Surrogate-model predictions

We ran estimated HSE06 on a nearest-neighbor pair of a V_Si vacancy and substitutional tin on the silicon sublattice in β-Si3N4 and found that its binding energy of the neutral pair is 0.92 eV.

When F in place of one N atom next to substitutional Y on the B sublattice in cubic BN is calculated with estimated HSE06 (remark: shallow levels aren't counted), the ε(-1/-2) − E_V is 5.26 eV.

We ran ML-HSE06 on Re on Zn's site next to W on In's site in crystalline InGaZnO4, with Ga and Zn ordered in rows and found that its fixed-charge binding energy for Re_Zn(+4) + W_In(+3) → Re_Zn–W_In(+7) is -2.69 eV.

We ran ML-HSE06 on a single Se atom replacing O and a single Cl atom replacing O on neighbouring sites in β-Ga2O3 and found that its binding energy (positive if they attract) (Cl_O(+1) + Se_O(+4) → Cl_O–Se_O(+5)) is -0.84 eV.

We ran estimated HSE06 on Ge on C's site next to interstitial F in C in Fd-3m (remark: shallow levels aren't counted) and found that its ε(0/-1) referenced to the valence band edge is 0.68 eV.

We ran estimated HSE06 on the Al_W-Cd_W pair in 2H-WSe2 in P63/mmc (remark: shallow levels aren't counted) and found that its charge transition level (-2/-3) below the conduction band minimum is 0.55 eV.

When a Bi_Si substitution next to germanium substituting for carbon in 4H-SiC in P63mc is calculated with ML-HSE06, the binding energy for E_F pinned at the valence band's top is -0.35 eV.

When a nearest-neighbor pair of Y in place of one Ti atom and Ca replacing a Ti atom in rutile (TiO2) is calculated with surrogate HSE06, the binding energy (positive if they attract) (between neutral defects) is 0.34 eV.

When interstitial Au carrying total charge +1 in ZrO2 (monoclinic) is calculated with ML-predicted HSE06, the hopping barrier for long-range diffusion is 2.23 eV.

When the P_Ge substitutional defect adjacent to W on the Ge sublattice in hexagonal GeO2 is calculated with ML-predicted HSE06, the binding energy with pair and constituents neutral is 0.52 eV.

When vacancy-mediated Si diffusion in ZnSe in F-43m (zinc-blende, on Zn's site, paired with a vacancy of Zn, charge -2) is calculated with ML-estimated HSE06, the migration barrier is 1.66 eV.

When a complex of an interstitial Be atom and a single Mn interstitial at nearest-neighbour separation in hexagonal La2O3 in P-3m1 is calculated with estimated HSE06 (remark: shallow levels aren't counted), the energy of the +3/+2 transition above the valence band top is 3.22 eV.

We ran ML-HSE06 on a nearest-neighbor pair of Zr in place of one Sn atom and Ga substituting for Sn in rutile SnO2 in P42/mnm (remark: shallow levels aren't counted) and found that its transition level above valence band (0/-1) is 0.86 eV.

We ran surrogate HSE06 on the Mo_Ga-Re_Ga pair in wurtzite GaN (remark: shallow levels aren't counted) and found that its transition level above valence band (+3/+2) is 1.01 eV.

When the Hf_Zn-Mn_i complex in zinc-blende ZnS is calculated with ML-estimated HSE06 (remark: shallow levels aren't counted), the +1/0 charge-state transition energy above the VBM is 2.74 eV.

We ran ML-estimated HSE06 on the Co_i-Fe_i complex in diamond cubic Si and found that its binding energy (positive if they attract) (Co_i(+1) + Fe_i(+1) → Co_i–Fe_i(+2)) is -0.18 eV.

We ran estimated HSE06 on a nearest-neighbor pair of tungsten substituting for molybdenum and rhenium on the molybdenum site in 2H-MoS2 in P63/mmc (remark: shallow levels aren't counted) and found that its position of the +1/0 level above the VBM is 0.98 eV.

When the nearest-neighbour configuration of one Cd atom in place of a host Hf atom and N at an interstitial site in monoclinic HfO2 is calculated with ML-estimated HSE06, the binding energy (positive if they attract) (Cd_Hf(-2) + N_i(-1) → Cd_Hf–N_i(-3)) is -0.2 eV.

When substitutional O on the W sublattice diffusing with a W vacancy in W in Im-3m (bcc) is calculated with ML-predicted r2SCAN, the migration energy is 1.73 eV.

When Sc substituting for Al as a nearest neighbour of one As atom in place of a host N atom in wurtzite AlN is calculated with ML-predicted HSE06, the binding energy (Fermi level at mid-gap) is -0.05 eV.

When vanadium migration by the vacancy mechanism in Cu in Fm-3m (fcc, on Cu's site, paired with a vacancy of Cu) is calculated with estimated r²SCAN, the migration barrier is 0.76 eV.

We ran ML-predicted HSE06 on a nearest-neighbor pair of a Li atom at an interstitial site and an Au_Ge substitution in diamond-cubic Ge in Fd-3m and found that its binding energy with the Fermi level at mid-gap is 0.56 eV.

When one In atom in place of a host Mg atom as a nearest neighbour of a single Sr atom replacing Mg in MgO in Fm-3m is calculated with ML-predicted HSE06, the binding energy for In_Mg(0) + Sr_Mg(0) + e⁻ → In_Mg–Sr_Mg(-1) is 0.13 eV.

We ran ML-estimated HSE06 on S at a P site next to an Y atom occupying an In site in zinc-blende InP and found that its energy gain upon S_P(+1) + Y_In(0) → S_P–Y_In(+1) is 0.15 eV.

We ran ML-HSE06 on the Ag_Ge-Be_i pair in zinc-blende SiGe (an ordered alloy) and found that its complex binding energy with E_F at the conduction band's bottom is 0.84 eV.

We ran ML-estimated HSE06 on a vacancy of O next to interstitial Cu in α-Al2O3 and found that its fixed-charge binding energy (q = +3) is 0.21 eV.

When a nearest-neighbor pair of P in place of one Ga atom and substitutional K on the Ga sublattice in zinc-blende GaP is calculated with estimated HSE06, the binding energy of the complex formed via K_Ga(-2) + P_Ga(0) → K_Ga–P_Ga(-2) is 0.67 eV.

We ran ML-HSE06 on the F_O-S_N complex in Si2N2O in Cmc21 and found that its binding energy (positive if they attract) (F_O(-1) + S_N(-1) → F_O–S_N(-2)) is 0.08 eV.

We ran ML-predicted r2SCAN on Nb_Ca + V_Ca complex in charge state -1 in CaF2 in Fm-3m (fluorite-type) and found that its migration barrier is 2.8 eV.

When Al on Ga's site next to Si on Ga's site in cubic GaSb is calculated with estimated HSE06, the energy gain upon Al_Ga(0) + Si_Ga(+1) → Al_Ga–Si_Ga(+1) is 0 eV.

When substitutional Te on the O sublattice diffusing with a O vacancy in the 0 charge state in SiO2 (α-quartz) is calculated with ML-r2SCAN, the activation energy for migration is 4.93 eV.

We ran surrogate HSE06 on Mn on the Y site next to Si substituting for O in C-type Y2O3 (remark: shallow levels aren't counted) and found that its ε(+3/+1) − E_V is 2.82 eV.